Estimated by a model fitted to DFT

According to ML-r2SCAN+rVV10, ThSe(100) [Fm-3m] deposited on Cr₃C₂(101) [Pnma] has a work of separation of 3.09 J/m².

At the ML-r2SCAN+rVV10 level, Co₂MnGe(110) [Fm-3m] deposited on SrZnO₂(100) [Pnma] (remark: this method failed a lab check: work of separation) shows a work of separation of 1.32 J/m².

According to ML-r2SCAN+rVV10, Im-3m W(100) on Cmcm TaB(010) has a work of separation of 8.58 J/m².

At the ML-r2SCAN+rVV10 level, AlB₂(10-11) [P6/mmm] deposited on TiC(100) [Fm-3m] shows a work of separation of 2.46 J/m².